Surrogate-model predictions

ML-predicted HSE06 predicts that As on F's site next to interstitial Cr in CaF2 (space group Fm-3m) (remark: shallow levels aren't counted) has a charge-state transition level (-/2-) referenced to the VBM of 7.59 eV.

ML-HSE06 predicts that Li_Ga–V_Ga in monoclinic Ga2O3 has an association energy for (Li_Ga–V_Ga)^2+ from Li_Ga^+ + V_Ga^+ (> 0 is attractive) of 1.03 eV.

ML-estimated HSE06 predicts that F_O–Nb_Y in C-type O3Y2 (remark: shallow levels aren't counted) has a charge-state transition level (+/-) referenced to the VBM of 5.01 eV.

ML-estimated HSE06 predicts that interstitial Co next to interstitial O in diamond cubic Si (space group Fd-3m) has an association energy for (Co_i–O_i)^0 from Co_i^0 + O_i^0 (> 0 is attractive) of 0.39 eV.

ML-estimated HSE06 gives S_i diffusion in cubic Cu2O (space group Pn-3m, #224) (cuprite, charge state +2) a migration barrier of 0.88 eV.

ML-predicted HSE06 gives Li_Hf–Sc_Hf in ferroelectric orthorhombic HfO2 an association energy for (Li_Hf–Sc_Hf)^4- from Li_Hf^3- + Sc_Hf^- (> 0 is attractive) of -0.39 eV.

ML-predicted HSE06 predicts that Ag_In–Ti_In in bixbyite In2O3 has an association energy for (Ag_In–Ti_In)^+ from Ag_In^0 + Ti_In^+ (> 0 is attractive) of 0.3 eV.

ML-estimated r2SCAN predicts that Mn_i diffusion in MgO (charge state +3) has a migration barrier of 1 eV.

ML-predicted HSE06 predicts that Cl_O–Ge_Si in zircon-type HfO4Si (remark: shallow levels aren't counted) has a charge-state transition level (+/-) referenced to the VBM of 5.07 eV.

ML-predicted HSE06 gives interstitial F next to interstitial N in wurtzite GaN (space group P63mc) an association energy for neutral pair from neutral constituents (> 0 is attractive) of 2.4 eV.

surrogate HSE06 predicts that P on Sn's site next to P on Sn's site in rutile SnO2 (space group P42/mnm) has an association energy for neutral pair from neutral constituents (> 0 is attractive) of 0.32 eV.

surrogate r2SCAN predicts that vacancy-mediated vanadium diffusion on the Rh sublattice in Rh has a migration barrier of 1.69 eV.

ML-estimated HSE06 predicts that Ni_Si–Zn_Si in orthorhombic N2OSi2 (space group Cmc21, #36) has an association energy for neutral pair from neutral constituents (> 0 is attractive) of 0.88 eV.

ML-predicted HSE06 predicts that Lu_B–Mg_B in h-BN (space group P63/mmc, #194) has an association energy for neutral pair from neutral constituents (> 0 is attractive) of 1.25 eV.

ML-estimated HSE06 gives Ga_C–V_C in 4H-CSi (remark: shallow levels aren't counted) a charge-state transition level (0/-) under the CBM of 1.07 eV.

ML-estimated HSE06 gives N_Ge–V_Ge in zinc-blende Si0.5Ge0.5 (chemically ordered alloy) an association energy for (N_Ge–V_Ge)^0 from N_Ge^0 + V_Ge^0 (> 0 is attractive) of 0.99 eV.

ML-estimated HSE06 predicts that C_O–Mg_Zn in OZn has an association energy for (C_O–Mg_Zn)^0 from C_O^0 + Mg_Zn^0 (> 0 is attractive) of -0.35 eV.

ML-predicted r2SCAN gives Cr_i diffusion in hexagonal S2W (space group P63/mmc, #194) (bulk 2H, charge state 0) a migration barrier of 1.12 eV.

ML-predicted r2SCAN gives Ti migration by the interstitial mechanism in C (space group Fd-3m) (diamond-cubic, charge +2) a migration barrier of 2.29 eV.

estimated HSE06 gives Sn on Al's site next to interstitial Cr in α-Al2O3 (space group R-3c) an association energy for (Sn_Al–Cr_i)^4+ from Sn_Al^+ + Cr_i^3+ (> 0 is attractive) of -1.39 eV.

ML-predicted HSE06 predicts that Te_Ge–H_i in Ge has an association energy for Fermi energy at mid-gap (> 0 is attractive) of 1.16 eV.

surrogate HSE06 predicts that B_Mo–Cl_i in molybdenite (MoS2) (space group P63/mmc, #194) has an association energy for (B_Mo–Cl_i)^2- from B_Mo^2- + Cl_i^0 (> 0 is attractive) of 1.95 eV.

ML-predicted HSE06 predicts that Sr_Ga–Ti_Zn in monoclinic GaInO4Zn (space group P2/m, #10) (chemically ordered alloy) has an association energy for (Sr_Ga–Ti_Zn)^+ from Sr_Ga^- + Ti_Zn^2+ (> 0 is attractive) of 0.77 eV.

estimated HSE06 predicts that C_As–Cr_i in cubic AsB (space group F-43m, #216) (remark: shallow levels aren't counted) has a charge-state transition level (0/-) referenced to the VBM of 1.81 eV.